Machine-learning estimates, not calculations

the ZrSi (001) (Cmcm)/Gd2Ti2O7 (110) (Fd-3m) interface was studied in ML-estimated r2SCAN+rVV10 (remark: this method failed a lab check: work of separation), where its interface separation energy equals 1.7 J m⁻².